Estimates for ideal, clean interfaces

Within ML-predicted r2SCAN+rVV10, an AuSn (10-10)/La2Pd2O5 (100) junction (remark: this method failed a lab check: work of separation) is found to have a work of separation W_sep of 1.03 J/m2.
I4/mmm HfH2(112) on Fm-3m NaF(100) was studied in ML-predicted r2SCAN+rVV10 (remark: this method failed a lab check: work of separation), where its work of separation W_sep equals 1.13 J/m2.
a KN3 (112)/NdSF (001) junction was studied in ML-predicted r2SCAN+rVV10, where its work of separation W_sep equals 0.41 J/m2.
P6/mmm HfB2(10-11) on P-3m1 Ti2O(0001) was studied in ML-predicted r2SCAN+rVV10, where its work of separation W_sep equals 4.64 J/m2.